Estimates, from a fitted model

In the case of Cs2SnP2, the room-temperature ML-estimated shear modulus is 7.7 GPa.